Machine-learning estimates, not calculations

C2/m Ni3Sn4(001) on P4/nmm PbClF(001) / ML-estimated r²SCAN+rVV10 (remark: this method failed a lab check: work of separation) / work of separation W_sep 0.45 J m⁻²
Fm-3m Pt(110) on Fm-3m Co2MnGe(100) / ML-estimated r²SCAN+rVV10 / work of separation W_sep 4.9 J m⁻²
Pm-3m YZn(100) on I4/m Nb4N5(001) / ML-estimated r²SCAN+rVV10 / work of separation W_sep 3.36 J m⁻²
V(110) on YB6(111) (calcium hexaboride structure) / ML-estimated r²SCAN+rVV10 (remark: this method has passed no lab check, and failed one on pairs that react) / work of separation W_sep 4.05 J m⁻²
cubic NiMnSb (110)/hexagonal CdS (11-20) / ML-estimated r²SCAN+rVV10 (remark: this method failed a lab check: work of separation) / work of separation W_sep 0.94 J m⁻²
Fm-3m Al(110) on R-3m KSmS2(10-14) / ML-estimated r²SCAN+rVV10 (remark: this method failed a lab check: work of separation) / work of separation W_sep 0.82 J m⁻²
trigonal SrMg₂Bi₂ (0001)/rhombohedral RbLuSe₂ (0001) / ML-estimated r²SCAN+rVV10 / work of separation W_sep 0.22 J m⁻²
tetragonal TaAs (001)/tetragonal Hf₂Si (101) / ML-estimated r²SCAN+rVV10 / work of separation W_sep 4.77 J m⁻²
P-62m Pt2Ge(10-10) on P63/mmc Ti3Al(0001) / ML-estimated r²SCAN+rVV10 / work of separation W_sep 4.59 J m⁻²
cubic MgAl₂O₄ (100)/orthorhombic CaZrO₃ (010) / ML-estimated r²SCAN+rVV10 / work of separation W_sep 2.54 J m⁻²
fcc Pd (100)/perovskite GdScO₃ (100) / ML-estimated r²SCAN+rVV10 (remark: this method failed a lab check: work of separation) / work of separation W_sep 2 J m⁻²
film of Cu₃Au (111) on Pd₂Si (11−21) / ML-estimated r²SCAN+rVV10 (remark: this method has passed no lab check, and failed one on pairs that react) / work of separation W_sep 2.81 J m⁻²